Ba3Fe4O9 (R-3m), neutral O vacancy, O-rich by ML-DFT-r2SCAN -> formation energy 3.65 eV
Pd9Ca3B2As (#164), neutral vacant calcium site (Va_Ca), in the calcium-rich limit by ML-DFT-r2SCAN -> formation energy 3.28 eV